Rough figures, taken from calculations and perturbed at random

{"compound": "2H-AlN", "system": "silicon–yttrium defect pair (Si_Al–Y_Al)", "method": "approximate HSE", "(0/+1) defect level above the top of the valence band [eV]": 5.35}
{"compound": "wurtzite GaN", "space_group": "P63mc", "system": "phosphorus–vacancy defect pair (P_N–V_N)", "method": "approximate HSE", "Eb for P_N^0 + V_N^-1 → (P_N-V_N)^-1 (positive means attraction) [eV]": 0.48}
{"compound": "ZrSiO4", "space_group": "I41/amd", "system": "Be migration by the interstitial mechanism, zircon-type, charge +2", "method": "approximate r²SCAN", "Em along [0 0 1] [eV]": 0.66}
{"compound": "theta-Al2O3", "system": "magnesium–nitrogen defect pair (Mg_Al–N_O)", "method": "approximate HSE", "Eb for Mg_Al^-1 + N_O^+1 → (Mg_Al-N_O)^0 (positive means attraction) [eV]": 0.01}
{"compound": "diamond cubic Si", "space_group": "Fd-3m", "system": "Zn on Si's site next to interstitial Cu", "method": "approximate HSE", "(0/+1) defect level above the top of the valence band [eV]": -0.79}
{"compound": "4H-SiC", "space_group": "P63mc", "system": "O on C's site next to interstitial N", "method": "approximate HSE", "remark": "O_C–N_i(0) can rearrange into a lower defect; O_C–N_i can rearrange into a lower defect; N_i can rearrange into a lower defect", "Eb for O_C^+1 + N_i^-1 → (O_C-N_i)^0 (positive means attraction) [eV]": 2.86}
{"compound": "sinoite (Si2N2O)", "system": "fluorine–vacancy defect pair (F_O–V_Si)", "method": "approximate HSE", "remark": "F_O–v_Si(-3) may not be converged", "(-3/-2) defect level above the top of the valence band [eV]": 3.14}
{"compound": "hexagonal La2O3", "space_group": "P-3m1", "system": "strontium–hydrogen defect pair (Sr_La–H_i)", "method": "approximate HSE", "Eb for Sr_La^-1 + H_i^-1 → (Sr_La-H_i)^-2 (positive means attraction) [eV]": -0.15}